Q: What does ML-r2SCAN give for Ba5Ge2Sb (I4/mcm)?
A: The K_0 is 26.3 GPa.

Task: estimate the ML-r2SCAN result for SrIn2GeSi (P3m1).
Answer: K_0 50.2 GPa

Q: What does ML-r²SCAN+rVV10 give for Al₂Si₂O₇ (Fd-3m, cubic)?
A: The K_0 is 304 GPa.

Q: What does ML-r2SCAN give for CeYGaGe2IrC (C2/c)?
A: The K_0 is 109 GPa.

Task: estimate the ML-r²SCAN+U+rVV10 result for K3VO3 (C2/m).
Answer: K_0 42.3 GPa

Task: estimate the ML-r2SCAN result for Pd₇Ir (Fm-3m, cubic).
Answer: K_0 203 GPa

Q: What does ML-r²SCAN+rVV10 give for yttrium monoxide (YO) (R-3m, rhombohedral)?
A: The K_0 is 109 GPa.

Task: estimate the ML-r2SCAN result for Hf2InGaNi2Pd2 (P21/m).
Answer: K_0 160 GPa

Q: What does ML-r2SCAN give for SrPt₃Ga₂ (P6/mmm, hexagonal)?
A: The K_0 is 142 GPa.

Q: What does ML-r2SCAN give for CsVS3 (P-1)?
A: The K_0 is 14.9 GPa.

Task: estimate the ML-r2SCAN result for Ir₃ZnZr₂ (P4/mmm, tetragonal).
Answer: K_0 213 GPa

Q: What does ML-r²SCAN+rVV10 give for Cd₁₆Te₃S₉O₄ (P-43m, cubic)?
A: The K_0 is 64 GPa.